A fitted model's guesses (not simulated directly):

With ML-r2SCAN+rVV10 with HSE06 band edges, we obtain for Cu(111) on MgSiN2(010) (β-NaFeO2 structure) a barrier height ΦBn of 2.96 eV.

Calculations on orthorhombic YW2Fe (#71) with ML-r2SCAN yield a ΔEf of 0.19 eV/atom.

With ML-r2SCAN, we obtain for HfMgMn2Cr2As5 (P-4m2) a ΔEf of -0.51 eV/atom.

With ML-r2SCAN, we obtain for the (110) surface of TaSbF10 (P-1) (from the bulk band edges) an ionisation energy of 11.01 eV.

Calculations on non-crystalline Sn0.51Si0.27Zn0.14Zr0.08O1.86 with ML-r2SCAN+rVV10 (remark: a learned potential made the glass) yield an energy of formation from the elements of -2.18 eV/atom.

Calculations on monoclinic Li3CuGa4Pb8O24 (#5) with ML-HSE06 yield an estimated bandgap of 0.67 eV.

Calculations on Ru2P in contact with AlN (000-1) with ML-r2SCAN yield a specific interface energy γi of 2.18 J m⁻².

Calculations on non-crystalline boron-hydrogen (64 at.% B and 36 at.% H, density 2.201 g/cm³) with ML-r2SCAN+rVV10 (remark: a learned potential made the glass) yield an energy of formation from the elements of 0.16 eV/atom.